Approximate values: calculated results with some random noise added.

The entry for Nb on Zr's site next to Si on Zr's site in monoclinic ZrO2 (P21/c) (remark: some electrons of Si_Zr(-2) may be the host's own) records the approximate r2SCAN E$_{bind}$ for (Nb$_{Zr}$-Si$_{Zr}$)[3-] formed from Nb$_{Zr}$[-] + Si$_{Zr}$[2-] (energy cost of separating the pair) as about -0.13 eV.
Based on approximate r2SCAN, the lowest calculated energy vs. the NN pair (charge +1, separation 4.37 Å) for Ga on Al's site next to Ge on Al's site in wurtzite AlN (P63mc) is estimated at 0.10 eV.
Modelling carbon substituted for arsenic or phosphorus at the interface between In$_{0.5}$Ga$_{0.5}$P and the GaAs(001) substrate (areal density 1.56 × 10¹⁴ cm⁻²) with approximate HSE06, one finds that the segregation energy from bulk GaAs is 0.0 eV.
The (1 0 0) in-plane migration barrier (upper bound) for N migration by the vacancy mechanism in Al2O3 (C2/m, θ-phase, on O's site, paired with a vacancy of O, charge +1), according to approximate r2SCAN, is about 3.4 eV.
Checked the approximate HSE06 E$_{bind}$ for neutral defects (energy cost of separating the pair) for a substitutional Li impurity at the Ga site complexed with a substitutional Li impurity at the Ga site in gallium mononitride (remark: the host may rearrange around Li_Ga–Li_Ga(0)) and got 1.73 eV.
[approximate r2SCAN] The segregation energy from bulk GaAs for iron substituted for gallium or indium at the interface between In$_{0.25}$Ga$_{0.75}$As and the GaAs(001) substrate (areal density 1.56 × 10¹⁴ cm⁻²) is about 0.0 eV.
Entry for Ca on Y's site next to Zr on Y's site in cubic Y2O3 (Ia-3): approximate PBE0 E$_{bind}$ for (Ca$_{Y}$-Zr$_{Y}$)[+] formed from Ca$_{Y}$[0] + Zr$_{Y}$[+] (energy cost of separating the pair) = 0.42 eV.
For reference, the approximate r2SCAN lowest calculated energy vs. the NN pair (charge 0, separation 4.71 Å) for B on Ge's site next to Bi on Ge's site in diamond-cubic Ge (Fd-3m) is about 0.1 eV.
Note on the Cu interstitial at the interface between Ge and the Si(111) substrate (areal density 1.95 × 10¹⁴ cm⁻²) (remark: another sort of site lies lower): segregation energy relative to bulk germanium with approximate HSE06 is about -0.5 eV.
